Estimated by a model fitted to DFT

compound; theory; remark; work of separation [J/m2]
R-3m SnSb2Te4(0001) covered by P63/mmc Hf3Al3C5(0001); ML-r²SCAN+rVV10; this method failed a lab check: work of separation; 1.48
R-3m Al4C3(0001) covered by P63/mmc V2GaC(0001); ML-r²SCAN+rVV10; this method failed a lab check: work of separation; 2.4
Cmcm Fe3Al2Si4(021) covered by P4/mmm FePt(101); ML-r²SCAN+rVV10; -; 3.79
Fddd TiGe2(010) covered by Fd-3m TiW(100) [bcc (100)]; ML-r²SCAN+rVV10; -; 3.35
F-43m BeSe(110) covered by Pnma TiSi(110); ML-r²SCAN+rVV10; this method failed a lab check: work of separation; 1.04
P63/mmc Lu(10-11) covered by P213 CoSi(110); ML-r²SCAN+rVV10; -; 3.85
Pm-3m PrCd(100) on Pa-3 RuS2(100); ML-r²SCAN+rVV10; this method failed a lab check: work of separation; 3.55
Pnma ThSe2(001) covered by I41/a SrZnF4(112); ML-r²SCAN+rVV10; -; 1.24
Pnma GeS(100) covered by P6/mmm NbAu2(11-20); ML-r²SCAN+rVV10; this method failed a lab check: work of separation; 1.39
P4/nmm BaHCl(001) covered by R-3c Ti2O3(11-20); ML-r²SCAN+rVV10; this method failed a lab check: work of separation; 0.76
Cmcm YGe(010) on P63/mmc Er(0001); ML-r²SCAN+rVV10; -; 2.48
P63mc ZnS(10-10) covered by Fm-3m Pd(110); ML-r²SCAN+rVV10; this method failed a lab check: work of separation; 1.75
Imm2 Cu2SnTe3(101) covered by Im-3m W(111); ML-r²SCAN+rVV10; -; 2.93
Fm-3m RbF(100) covered by Pm-3m NdCd(110); ML-r²SCAN+rVV10; this method failed a lab check: work of separation; 0.46
Hf-ended SrHfO3(101) (orthorhombic perovskite type) covered by Ir(001); ML-r²SCAN+rVV10; this method failed a lab check: a work of adhesion's change between two substrates; 1.93
Pm-3m TaIr3(100) covered by P6/mmm YSi2(10-11); ML-r²SCAN+rVV10; -; 4.8
Pnma NdGaO3(001) covered by Fm-3m Co2MnGa(110); ML-r²SCAN+rVV10; this method failed a lab check: work of separation; 1.98
R-3m Bi(01-12) covered by P63/mcm Zr5Si3(10-10); ML-r²SCAN+rVV10; -; 2.38
Fdd2 Ba3P4(110) covered by F-43m AlSb(100); ML-r²SCAN+rVV10; -; 1.19
Pm-3m HoTl(100) on R-3m CuGaO2(01-12); ML-r²SCAN+rVV10; this method failed a lab check: work of separation; 2.53
P-43m Cu3TaTe4(100) covered by Fd-3m Fe3O4(100); ML-r²SCAN+rVV10; this method failed a lab check: work of separation; 0.83
P21/m PbTi3O7(001) covered by P-3m1 HfS2(0001); ML-r²SCAN+rVV10; -; 0.43
Pbam Ca2SnO4(010) covered by Cmcm CaTi2O4(001); ML-r²SCAN+rVV10; this method failed a lab check: work of separation; 2.71
P42/mnm GeO2(100) covered by Pm-3m YPt3(100); ML-r²SCAN+rVV10; this method failed a lab check: work of separation; 1.63
Pnnm CuSe2(101) on Im-3m Fe(100); ML-r²SCAN+rVV10; -; 2.97
Ga2O3(0001) (corundum structure) covered by Tl(0001); ML-r²SCAN+rVV10; this method failed a lab check: a work of adhesion's change between two substrates; 0.84
P-31m Ta2N(11-2-1) on I41/amd CaCrO4(101); ML-r²SCAN+rVV10; this method failed a lab check: work of separation; 2.57
Pnma LaLuO3(100) covered by Pnma NdScO3(001); ML-r²SCAN+rVV10; -; 2.77
P6/mmm LaCu2(0001) covered by Fm-3m Pt(100); ML-r²SCAN+rVV10; -; 4.26
P42/nmc ZrO2(001) covered by Pm-3m TmTl(110); ML-r²SCAN+rVV10; this method failed a lab check: work of separation; 1.88
I-42d ZnSiAs2(110) covered by Im-3m W(110); ML-r²SCAN+rVV10; this method failed a lab check: work of separation; 2.97
P4/nmm BiOBr(001) covered by P-6m2 ZrTe(10-10); ML-r²SCAN+rVV10; this method failed a lab check: work of separation; 0.32